## Zr (101̄1)/LaLuO₃ (100)
ML-r²SCAN+rVV10 with HSE06 band edges results
remark: this method failed a lab check
electron barrier height: 1.9 eV